# Surrogate-model predictions for materials that may not exist (not simulated directly)

[ML-r2SCAN] Sm2W3Si4 (space group P21/c), (100) surface: work function Φ = 4.04 eV